Approximate values from a learned model (not simulated directly)

formula; space group; method; ε_elec from r2SCAN
In2BP3; #44; ML-r²SCAN; 10.3
Zr2V8Rh2PbO28; C2; ML-r²SCAN; 5.06